Machine-learning estimates, not calculations

| Formula | Symmetry | Case | Method | Remark | Result |
|---|---|---|---|---|---|
| cubic In2O3 | - | complex of interstitial Cu and an extra, interstitial H atom | ML-estimated HSE06 | - | binding energy, neutral complex from neutral partners -0.11 eV |
| InGaZnO4 | P2/m | La_Ga substitution next to a Cr atom at an interstitial site, an ordered alloy | surrogate HSE06 | shallow levels aren't counted | transition level below conduction band (+1/0) 0.19 eV |
| wurtzite AlN | - | Si on N's site next to interstitial N | ML-predicted HSE06 | shallow levels aren't counted | -1/-2 thermodynamic level (from VBM) 3.77 eV |
| zinc-blende InP | - | Mo substituting for In as a nearest neighbour of one B atom in place of a host In atom | ML-estimated HSE06 | shallow levels aren't counted | +1/0 ionization level above the VBM 1.13 eV |
| β-Si3N4 | - | mobile interstitial Zn, q = +2 | ML-predicted HSE06 | - | diffusion barrier 0.07 eV |
| monoclinic ZrO2 | - | extra F atom between lattice sites and one Cr atom in an interstitial position on neighbouring sites | estimated HSE06 | - | complex binding energy for total charge 0 0.48 eV |
| rhombohedral LaAlO3 | R-3c | nearest-neighbour pair of substitutional Hf on the Al site and one Y atom in place of a host Al atom | ML-predicted HSE06 | - | binding energy of the complex formed via Hf_Al(+1) + Y_Al(+1) → Hf_Al–Y_Al(+2) -0.05 eV |
| rutile TiO2 | - | complex of a Se_O substitution and Y in place of one Ti atom | surrogate HSE06 | shallow levels aren't counted | thermodynamic charge transition level (+5/+3) from the valence band 0.45 eV |
| ZnSe | F-43m | W migration by the vacancy mechanism, zinc-blende, on Zn's site, paired with a vacancy of Zn, charge -2 | surrogate r2SCAN | - | migration energy 1.76 eV |
| germanium | - | single Ni interstitial as a nearest neighbour of the B_Ge substitutional defect | ML-estimated HSE06 | shallow levels aren't counted | transition level above valence band (0/-1) 0.12 eV |
| C-type Y2O3 | - | nearest-neighbor pair of a zirconium atom occupying an yttrium site and beryllium at an yttrium site | estimated HSE06 | shallow levels aren't counted | thermodynamic charge transition level (0/-1) from the valence band 5.22 eV |
| θ-Al2O3 | - | substitutional As on the Al site as a nearest neighbour of Se occupying one O site | ML-predicted HSE06 | shallow levels aren't counted | transition level above valence band (+2/+1) 3.22 eV |
| silicon | - | extra Co atom between lattice sites immediately neighbouring Co at an interstitial site | ML-HSE06 | - | complex binding energy, Co_i(0) + Co_i(0) → Co_i–Co_i(0) 0.52 eV |
| ceria (CeO2) | Fm-3m | Y on Ce's site next to interstitial N | surrogate HSE06 | - | binding energy associated with Y_Ce(-1) + N_i(0) → Y_Ce–N_i(-1) 0.41 eV |
| monoclinic HfO2 | - | mobile interstitial Ni in the +3 charge state | surrogate r2SCAN | - | migration energy 3.55 eV |
| cubic BN | - | scandium on the boron site next to a selenium atom occupying a nitrogen site | ML-HSE06 | - | binding energy (positive if they attract) (Sc_B(0) + Se_N(+1) → Sc_B–Se_N(+1)) -0.26 eV |
| Hf0.5Zr0.5O2 in hafnia's polar orthorhombic form, with Hf and Zr in alternate (001) planes | - | interstitial N with charge -1 | surrogate HSE06 | - | migration barrier 1.2 eV |
| tetragonal SrTiO3 | I4/mcm | substitutional La on the Ti sublattice paired with W at a Ti site | estimated HSE06 | - | binding energy when E_F lies at the conduction band's bottom -0.06 eV |
| diamond | - | S_C substitutional defect in the first coordination shell of the Cu interstitial | estimated HSE06 | - | association energy for S_C(0) + Cu_i(-1) → S_C–Cu_i(-1) 2.56 eV |
| rutile GeO2 | P42/mnm | F_O-Se_O complex | estimated HSE06 | - | binding energy associated with F_O(+1) + Se_O(0) → F_O–Se_O(+1) 0.27 eV |
| CdTe | - | Br in interstitial configuration, q = +3, zinc-blende | ML-r2SCAN | - | migration barrier 0.89 eV |
| GaSb | F-43m | interstitial Pt diffusion, zinc-blende, charge 0 | estimated r2SCAN | - | migration enthalpy 0.51 eV |
| cubic GaAs | - | Te_As-Co_i complex | ML-predicted HSE06 | shallow levels aren't counted | transition level above valence band (+2/0) 1.28 eV |
| Ga2O3 | C2/m | Sr migration by the vacancy mechanism, β-phase, on Ga's site, paired with a vacancy of Ga, charge -4 | ML-HSE06 | - | kinetic barrier to long-range diffusion 2.37 eV |
| 4H-SiC | - | F on Si's site next to a vacancy of C | surrogate HSE06 | - | complex binding energy, F_Si(-1) + v_C(-1) → F_Si–v_C(-2) 3.69 eV |
| YOF | - | diffusing Be interstitials carrying total charge +2, rhombohedral | ML-estimated r2SCAN | - | migration barrier 1.09 eV |
| hafnon, HfSiO4 | - | 0 state of Au on interstitial sites | surrogate r2SCAN | - | hopping barrier for long-range diffusion 0.25 eV |
| rock-salt MgO | - | Ga on the Mg sublattice paired with one P atom in place of a host Mg atom at nearest-neighbour distance | ML-predicted HSE06 | - | fixed-charge binding energy for Ga_Mg(+1) + P_Mg(-1) → Ga_Mg–P_Mg(0) 1.04 eV |
| wurtzite GaN | P63mc | nearest-neighbour pair of one Na atom in an interstitial position and Li at a site normally held by Ga | ML-HSE06 | - | binding energy (attraction positive) for Li_Ga(0) + Na_i(+1) → Li_Ga–Na_i(+1) 0.62 eV |
| wurtzite ZnO | - | Nb substituting Zn and migrating via a Zn vacancy in the -1 charge state | estimated HSE06 | - | rate-limiting migration barrier 1.6 eV |
| fluorite CaF2 | - | complex of an extra, interstitial H atom and a Li_i interstitial | ML-estimated HSE06 | shallow levels aren't counted | transition level below conduction band (+2/0) 4.09 eV |
| A-La2O3 | - | 1NN complex of Ag at a site normally held by La with the H_i defect | surrogate HSE06 | - | binding energy (positive if they attract) (Ag_La(-1) + H_i(+1) → Ag_La–H_i(0)) 0.74 eV |